Properties predicted by machine learning for possibly hypothetical materials (not calculations):

When a-Ga2O3–HfO2–Al2O3 (39.7 mol% Ga2O3, 41.3 mol% HfO2, 19 mol% Al2O3) is calculated with ML-r²SCAN+rVV10 (remark: a learned potential made the glass), the mass density (ρ) is 6.1 g/cm³. When a neutral Mg vacancy in MgIr3B2 (P6_422, No. 181) (Mg-rich) is calculated with ML-DFT-r2SCAN, the defect formation enthalpy ΔH_f is 2.8 eV. We ran ML-DFT-r2SCAN on W alloyed with Fe (T = 400 K) and found that its grain-boundary segregation free energy ΔG_seg is -1.0 eV. When Si on Ga's site in Ga2Se2S (Imm2) (in the growth that favours it most) is calculated with ML-r²SCAN+rVV10 with HSE06 band edges (remark: further charges may be stable), the formation energy (E_F = E_g/2) is 0.7 eV. We ran ML-DFT-r2SCAN on a (112)-oriented surface of Hf3TaN2 (Cmcm, No. 63) and found that its work function Φ is 3.5 eV. We ran ML-r²SCAN+rVV10, quasi-harmonic to first order on La2Zn7Sn (P-4m2, No. 115) and found that its direction-averaged linear expansion coefficient α_L(300 K) computed with the r2SCAN functional is 16 ppm/K. We ran ML-DFT-r2SCAN on amorphous SiO2/HfO2 with an oxide layer of 75% Tm and 25% Pa (remark: a learned potential made the glass; this method failed a lab check; the HfO2 is largely crystalline) and found that its threshold voltage shift ΔV_th is -0.14 V. We ran ML-DFT-HSE06 on Fr6RaCl8 (Fm-3m, No. 225) and found that its predicted electronic band gap is 5.6 eV.